Estimated by a model fitted to DFT

Q: What does ML-r2SCAN+rVV10 give for Fm-3m Ac(111) on R-3m PtCoO2(0001)?
A: The interface separation energy is 5.16 J m⁻².

Task: estimate the ML-r2SCAN+rVV10 result for orthorhombic V3B4 (110) covered by cubic CoAl (100).
Answer: interface separation energy 5.29 J m⁻²

Task: estimate the ML-r2SCAN+rVV10 result for cubic LiI (110) covered by trigonal AgScSe2 (10-10).
Answer: interface separation energy 0.41 J m⁻²

Q: What does ML-r2SCAN+rVV10 give for Bi (0001) on molybdite-type MoO3 (100) (remark: this method failed a lab check: a work of adhesion's change between two substrates)?
A: The work of interfacial separation per unit area is 0.52 J m⁻².

Q: What does ML-r2SCAN+rVV10 give for R-3m GeSb2Te4(0001) on Cmc21 K2S3(010)?
A: The interface separation energy is 0.33 J m⁻².

Q: What does ML-r2SCAN+rVV10 give for tetragonal LaSF (101) covered by tetragonal Ba2ZrO4 (001)?
A: The interface separation energy is 0.55 J m⁻².

Q: What does ML-r2SCAN+rVV10 give for tetragonal FePd (001) covered by hexagonal TaGe2 (10-10)?
A: The interface separation energy is 4.07 J m⁻².

Q: What does ML-r2SCAN+rVV10 give for rhombohedral B (10-11) covered by trigonal Ag2BaS2 (0001)?
A: The interface separation energy is 1.7 J m⁻².

Task: estimate the ML-r2SCAN+rVV10 result for Im-3m Mo(111) on Cmc21 Ca3Ti2O7(100) (remark: this method failed a lab check: work of separation).
Answer: interface separation energy 1.89 J m⁻²

Task: estimate the ML-r2SCAN+rVV10 result for rhombohedral SrSn2As2 (0001) covered by TiSi2 (021) [Cmcm].
Answer: interface separation energy 0.83 J m⁻²

Q: What does ML-r2SCAN+rVV10 give for tetragonal Pt2Si (112) covered by hexagonal Ti3Se4 (10-10)?
A: The interface separation energy is 1.8 J m⁻².

Q: What does ML-r2SCAN+rVV10 give for trigonal Ta2N (0001) covered by trigonal V6C5 (0001)?
A: The interface separation energy is 7.1 J m⁻².